Provenance: each value below was estimated by a machine-learned model emulating the named method, and none was calculated or measured. Some random noise has been added.

For Cu3Au(111)/Al-ended Ti2AlN(0001) (211 MAX structure) with 7.0e14 N atoms per square centimetre between film and substrate (remark: this method has passed no lab check, and failed one on pairs that react), ML-r2SCAN+rVV10 gives the relaxed adhesion energy (work per area to split the interface, minimized over which surface keeps the impurity) as 2.1 J/m2.
When an extra C atom between lattice sites directly beside a single Ba atom replacing Ge in Ge (remark: all defects neutral) is treated with ML-HSE06, the binding energy is 1.6 eV.
The entry for an overlayer of Ag(111) on Ta-ended tungsten carbide-type TaN(10-11) with S at a dose of 4.4e14 cm^-2 at the buried interface (remark: this method has passed no lab check, and failed one on pairs that react) records the ML-r2SCAN+rVV10 work of adhesion (energy per area to part the interface into relaxed surfaces, leaving the impurity where the energy is lower) as 1.24 J/m2.
Evaluating the defect-pair binding energy for a single W interstitial and Co at a site normally held by Ge on neighbouring sites in germanium (remark: all defects neutral) with ML-HSE06 gives 2.0 eV.
Using ML-HSE06, we find that the defect-pair binding energy (all species neutral, positive for attraction) for Ti on a host lattice site paired with the Na interstitial at nearest-neighbour distance in germanium is 0.4 eV.
The ML-r2SCAN+rVV10 functional places the film-substrate work of separation (including relaxation, with the impurity remaining on the surface where it is more stable) for the Ca(111)/Al-ended 211 MAX-type Ti2AlC(0001) interface with 8.3 Mg atoms per square nanometre (remark: this method has passed no lab check, and failed one on pairs that react) at 1.3 J/m².
Modelling the Ni_i defect placed at the TiNi2Ga-on-Si(001) interface (remark: an idealized interface) with ML-r2SCAN, one finds that the interfacial segregation energy is -1.7 eV.
The predicted work of separation (relaxed separated slabs minus the joined interface, per unit area, with the impurity on its preferred side) for Ta(110) on MoSi-ended A15-type Mo3Si(001) with an amount of Cl equivalent to 1 ML where the two meet (remark: this method has passed no lab check, and failed one on pairs that react), using ML-r2SCAN+rVV10, is about 1.07 J/m2.
For Rh(001) bonded to IrO2(100) (rutile structure) with 7.1 atoms/nm² of N in between (remark: not checked against measurements), ML-r2SCAN gives the relaxed separation energy per unit area as about 1.6 J/m2.
If you need the impurity-modified work of separation for Cu(111) deposited over a sheet density of 6.2e14 F atoms per cm² on orthorhombic perovskite-type LaGaO3(100) (remark: this method failed a lab check: a work of adhesion's change between two substrates), ML-r2SCAN+rVV10 gives 1.9 J/m2.
When Zn occupying one Si site at the interface between amorphous Y2O3 and SiGe(001) (remark: an idealized interface; a learned potential made the glass) is treated with ML-r2SCAN, the dopant segregation energy is about -1.1 eV.
